Task: estimate the ML-r²SCAN result for the (001) Cl1 Sr1 Te1 surface (space group C2/m, monoclinic).
Answer: energy of occupied surface states above the valence band maximum 0.196 eV

Q: What does ML-r2SCAN+U give for the (010) Mn1 O4 Si1 V2 surface (space group Pmn2<sub>1</sub>, orthorhombic)?
A: The energy of occupied surface states above the valence band maximum is 0.194 eV.

Task: estimate the ML-r²SCAN result for the (101) Cl1 Er1 O3 S1 surface (space group Pnma, orthorhombic).
Answer: energy of occupied surface states above the valence band maximum 0.73 eV

Task: estimate the ML-r²SCAN result for the (101) disodium carbonate surface (space group P2<sub>1</sub>/m, monoclinic).
Answer: energy of occupied surface states above the valence band maximum 0.281 eV

Q: What does ML-r²SCAN give for the (100) Lu1 Na1 O4 Si1 surface (space group Pnma, orthorhombic)?
A: The energy of occupied surface states above the valence band maximum is 0.478 eV.

Q: What does ML-r²SCAN give for the (110) Ca1 O8 P2 Ta1 surface (space group C2/m, monoclinic)?
A: The energy of occupied surface states above the valence band maximum is 0.217 eV.

Task: estimate the ML-r2SCAN+U result for the (0001) F6 Mo1 W1 surface (space group R-3, rhombohedral).
Answer: energy of occupied surface states above the valence band maximum 0.79 eV

Q: What does ML-r²SCAN give for the (110) surface of ZrGe2O6 (space group C2/c)?
A: The energy of occupied surface states above the valence band maximum is 0.229 eV.

Q: What does ML-r²SCAN give for the (1-10) surface of At2S2O7 (space group P-1)?
A: The energy of occupied surface states above the valence band maximum is 0.266 eV.

Q: What does ML-r²SCAN give for the (110) dicalcium diarsenate surface (space group P-1, triclinic)?
A: The energy of occupied surface states above the valence band maximum is 0.375 eV.

Task: estimate the ML-r²SCAN result for the (100) surface of Ce4NO3Cl3 (space group Cmc21).
Answer: energy of occupied surface states above the valence band maximum 0.212 eV

Q: What does ML-r2SCAN+U give for the (01-12) surface of MnGe(BO3)2 (space group R-3)?
A: The energy of occupied surface states above the valence band maximum is 0.458 eV.